ML-r2SCAN gives LaIn4Ru3Rh3 (P-1) a rigidity modulus of 50 GPa. ML-r2SCAN predicts that the (010) Sr6AsP2Cl3 surface (C2/m) has a valence band maximum below the vacuum level of 3.2 eV. ML-r2SCAN predicts that Hf3NbTb4C8 (P2/m) has a rigidity modulus of 124 GPa. ML-r2SCAN gives HfBi2P4SeO10 (P21) (at 300 K) an isotopically pure lattice thermal conductivity of 1.5 W/m-K. ML-r2SCAN+rVV10 predicts that amorphous Mg60N32H8 at 2.292 g/cm³ (remark: a learned potential made the glass) has an energy of formation ΔE_f of -0.6 eV/atom. ML-r2SCAN gives Mg4Pd3As (R-3m) a K_0 of 88 GPa. ML-r2SCAN+rVV10 with HSE06 band edges gives a F-43m BN(100)/P4mm BaPtS3(100) stack an E_v(BN) - E_v(BaPtS3) of -1.0 eV. ML-r2SCAN+rVV10 with HSE06 band edges predicts that Pm-3m ScF3(110) on Fm-3m PbSe(100) has an E_v(ScF3) - E_v(PbSe) of -6.4 eV. ML-r2SCAN predicts that amorphous Co24B36P20Si20 (remark: a learned potential made the glass; the modulus is about 15% above a fully relaxed glass's) has an elastic modulus (E) of 152 GPa. ML-r2SCAN+rVV10 gives the (101) Sn2S3 surface (Pnma) (from the bulk band edges) a valence band maximum below the vacuum level of 5.0 eV. ML-r2SCAN predicts that a-HfO2 with a Re3Be overlayer (remark: a learned potential made the glass; this method failed a lab check) has an effective work function of 4.0 eV. ML-r2SCAN+rVV10 predicts that the (111) surface of Pb4O3S (P4/mmm) has a surface formation energy of 0.4 J m-2.